According to ML-HSE06 with spin–orbit coupling, the In₀.₇₅Al₀.₁₈₇₅Ga₀.₀₆₂₅As₀.₇₅Sb₀.₂₅–In₀.₀₆₂₅Al₀.₄₃₇₅Ga₀.₅As₀.₅Sb₀.₅ heterointerface, pseudomorphic on In₀.₁₂₅Al₀.₈₇₅Sb(001) (remark: this method failed a lab check) has an electron barrier from the first layer into the second of 0.5 eV.

According to ML-HSE06, KAgCl2 (Cmcm) has a predicted band gap of 3.6 eV.

At the ML-r2SCAN level, Hf2TePt (P4/mmm) shows a plasma frequency of 4.3 eV.

At the ML-r2SCAN+rVV10 level, ZrSc₂In₁₀Sn₅Se₄S₈ (P2/m) (remark: without LO-TO splitting) shows a highest zone-center phonon frequency of 311 cm⁻¹.

According to ML-HSE06, AuRh₂Se₄ (Fd-3m) has a predicted band gap of 0.0 eV.

According to ML-r2SCAN+rVV10, Nb(110) on Pt2Si(101) (ThH2 structure) (remark: this method failed a lab check) has a work of separation of 3.9 J/m².

At the ML-r2SCAN level, the (110) face of NiMnIn₂O₆ (P2₁/c) shows a surface energy of 1.5 J/m².

According to ML-r2SCAN, AlTiON glass (30.2 at.% Al, 9 at.% Ti, 55.3 at.% O and 5.5 at.% N) (remark: a learned potential made the glass) has a predicted gap with tail states of 2.7 eV.

At the ML-r2SCAN+rVV10 level, the (10-10) surface of Ba4OCl6 (P63mc) (from the bulk band edges) shows an ionization potential of 6.3 eV.

At the ML-r2SCAN level, a neutral missing selenium atom in Ga₄As₂Se₃ (C2/m) (μ_Se at the Se-rich limit) shows a formation energy of 2.0 eV.

At the ML-r2SCAN level, La₅V₄MoPb₃S₅ (P3m1) shows a shear modulus of 40 GPa.

According to ML-r2SCAN, LaGa5Cu3Ni8 (R-3m) has a shear modulus of 56 GPa.

According to ML-r2SCAN, the Ga–Au antisite pair in YAu₃Ga₂ (Pnma) (charge: 0) has an energy to exchange two nearby atoms of 0.5 eV.

At the ML-r2SCAN level, a dilute Nb solute in Hf (P63/mmc) shows a heat of solution from its element of 0.6 eV.

According to ML-r2SCAN, a neutral F vacancy in Ag4HfF10 (I4/m) (F-rich) has a formation energy of 2.0 eV.

At the ML-r2SCAN+rVV10 with HSE06 band edges level, a ZrSe₃(001) [P2₁/m]/SrZnO₂(001) [Pnma] heterostructure shows a valence offset (film less substrate) of 0.6 eV.

According to ML-HSE06 with spin–orbit coupling, the Ga₀.₅₆₂₅In₀.₄₃₇₅P–ZnTe₀.₁₂₅Se₀.₈₇₅ heterointerface, pseudomorphic on GaAs(110) (remark: this method failed a lab check) has a hole barrier from the first layer into the second of 0.2 eV.

At the ML model of the study of a defect (r2SCAN, against HSE06's band edges, with one trapped carrier's self-interaction removed) level, a lithium substitutional on magnesium in MgSe (magnesium selenide) (Fm-3m) (remark: further charges may be stable) shows a defect's formation energy in mid-gap, under the growth that favours it of -0.3 eV.

According to ML-RPBE, the (201) face of Ru₂PdB₂ (P4/mbm) has an adsorption energy of S by RPBE of -1.5 eV.

At the ML-r2SCAN+rVV10 level, Ga–As–Se glass (10 at.% Ga, 13 at.% As and 77 at.% Se) (remark: a learned potential made the glass) shows a density of 4.4 g/cm³.

According to ML-r2SCAN with HSE06 band edges, a chlorine substitutional on sulfur in RaThIn₂Cu₂Pt₅S₁₀ (C2/c) (under the most favorable growth conditions for the defect) (remark: further charges may be stable) has a formation energy with Fermi level in mid gap of 1.2 eV.

According to ML-r2SCAN+rVV10, Te₂Ir₅Pt₃Br₃₅ (P-3) has a predicted band gap of 0.5 eV.

According to ML-r2SCAN, Pu₃Si₃O₁₁ (Pn-3) has a predicted band gap of 0.0 eV.

According to ML-PBEsol with spin–orbit coupling, IrSe2 (P-3m1) has a resistivity at 300 K of 62 μΩ cm.